Approximate values from a learned model for materials that may not exist (not simulated directly):

Al16Fe14Ge3PRh4 (space group Pm) was studied in ML-PBEsol + spin-orbit coupling, where its bulk resistivity at room temperature equals 78 μΩ-cm.
Within ML-HSE06, the (100) surface plane of Ti3Ge2Te2Se3O20 (space group Cm) (from the bulk band edges) is found to have a valence band maximum below the vacuum level of 7.83 eV.
Within an ML model of a dielectric-dependent hybrid + spin-orbit coupling, a SrSn0.25Ti0.75O3/KNb0.25Sb0.75O3 heterostructure (substrate: KNb0.25Sb0.75O3(001)) (remark: this method failed a lab check) is found to have a barrier height for electrons going from SrSn0.25Ti0.75O3 to KNb0.25Sb0.75O3 of -1.09 eV.
Within ML-r2SCAN+rVV10 with HSE06 band edges, ZrC(100) [Fm-3m] on KNdS2(10-14) [R-3m] (remark: this method failed a lab check; 4f levels left out) is found to have an E_c − E_F at the interface of 1.21 eV.
Within ML-HSE06, Ba4Al6O13 (space group I-43m) is found to have an estimated energy band gap of 4.71 eV.
V_N in Zr2N2S (space group Immm) was studied in ML-DD-RSH-CAM (remark: further charges may be stable), where its acceptor level (-1/0) above E_v equals 2.93 eV.
Within ML-r2SCAN+rVV10, α-NbPt3 is found to have a modulus of rigidity (G) of 101 GPa.
Within ML-r²SCAN, V_Nb⁰ in ZrNbN2 (space group Pbcm) (Nb-rich) is found to have an energy of formation of 2.29 eV.
The (0001) surface of Li3Ag2Ge2 (space group R-3m) was studied in ML-RPBE, where its chlorine adsorption energy calculated with the RPBE functional equals -1.62 eV.
Within ML-HSE06, F_O in Li2Pt(IO3)6 (space group P3) (remark: further charges may be stable) is found to have a donor level (0/+1) above E_v of 2.30 eV.
Au(110) [Fm-3m] grown on Cu3VSe4(110) [P-43m] was studied in ML-r2SCAN+rVV10 (remark: this method failed a lab check), where its work per unit area to separate the interface into two free surfaces equals 1.19 J/m^2.
Si3Ge with a Si0.9Y0.1O1.95 overlayer was studied in ML-r2SCAN with hybrid band edges (remark: a learned potential made the glass; this method failed a lab check), where its barrier height for electrons going from Si3Ge to Si0.9Y0.1O1.95 equals 3.19 eV.
The (001) surface plane of Sc2MgPd9 (space group P4/mmm) was studied in ML-r²SCAN, where its electron work function equals 4.42 eV.
The (0001) surface plane of Li14Sb5B10C10 (space group R-3m) was studied in ML-r2SCAN+D4, where its surface energy equals 0.13 J/m^2.
Within ML-r2SCAN+rVV10, non-crystalline TaHfPTe (atomic ratio Ta:Hf:P:Te = 19:13:10:58) (remark: a learned potential made the glass) is found to have a ΔE_f of -0.43 eV atom⁻¹.
NbCoRhPt (space group Pmmm) was studied in ML-r²SCAN, where its modulus of rigidity (G) equals 132 GPa.
Sr4GeAs4 (space group P-43n) was studied in ML-r2SCAN+rVV10, where its modulus of rigidity (G) equals 28.9 GPa.
TiH2(101) [I4/mmm] grown on NiO(100) [Fm-3m] was studied in ML-r2SCAN+rVV10 (remark: this method failed a lab check), where its work per unit area to separate the interface into two free surfaces equals 1.95 J/m^2.
AlGaN2(0001) contacted by Ti3Cu4 was studied in ML-r2SCAN with HSE06 band edges (remark: this method failed a lab check), where its E_c − E_F at the interface equals 1.19 eV.
C2H5O3Re (space group P2_1/c) was studied in ML-r2SCAN+rVV10, where its formation energy from the elements equals -0.72 eV atom⁻¹.
Ir2AlGe (space group P4/mmm) was studied in ML-r²SCAN, where its bulk modulus B equals 230 GPa.
LiCu4Zn (space group P-1) was studied in ML-r²SCAN, where its formation energy from the elements equals -0.05 eV atom⁻¹.
non-crystalline Mg29.9Si9.5Ti3.9O56.7 was studied in ML-r²SCAN (remark: a learned potential made the glass), where its estimated E_g including tail states equals 3.48 eV.
LaGdTi2O7 (space group P2_1) was studied in ML-r2SCAN+U, where its hole effective mass equals 4.1 m0.
Within ML-r²SCAN, a neutral F vacancy in CdZr2F10 (space group C2/c) (F-rich) is found to have an energy of formation of 5.49 eV.
Mn5Co18Si3Ru10 (space group Immm) was studied in ML-r²SCAN, where its estimated energy band gap equals 0.00 eV.
Within ML-r²SCAN, non-crystalline Zr21.9Nb7.9P1.9O68.3 (remark: a learned potential made the glass) is found to have a static dielectric constant of 22.0.
Within ML-r2SCAN+rVV10, RbSmSe2(10-14) [R-3m] grown on LaSeF(0001) [P6_3/mmc] (remark: this method failed a lab check) is found to have a work per unit area to separate the interface into two free surfaces of 0.86 J/m^2.
1L MoSe2 with a Mg0.6Nb0.4O1.16N0.29 overlayer was studied in ML-r2SCAN with hybrid band edges (remark: a learned potential made the glass; this method failed a lab check), where its barrier height for electrons going from MoSe2 to Mg0.6Nb0.4O1.16N0.29 equals 1.41 eV.
Within ML-HSE06, C13H13ClFNO6 (space group P2_1) is found to have an estimated energy band gap of 4.49 eV.
Within ML-r²SCAN, β-Ga2O3(100) contacted by ErSi is found to have a specific interfacial energy of -4.16 J/m^2.
Within an ML model of a dielectric-dependent hybrid + spin-orbit coupling, a BaZrO3/AgNbO3 heterostructure (substrate: LaYO3(001)) (remark: this method failed a lab check) is found to have a barrier height for electrons going from BaZrO3 to AgNbO3 of -2.10 eV.